Surrogate-model predictions for possibly hypothetical materials (not simulated directly).

compound	space group	theory	electron effective mass [m_e]
monoclinic Cs3NaPt2(CBi)8·3H2O	C2/c	ML-r2SCAN+rVV10	0.37
CuAl31O48	P-1	ML-r2SCAN	13.2